Estimated by a model fitted to DFT

Calculations on the monoclinic Co₂Al₉(101)/rhombohedral Sb₂Te₃(0001) interface with surrogate r²SCAN+rVV10 (remark: this method failed a lab check: work of separation) yield a work of separation of 1.1 J/m².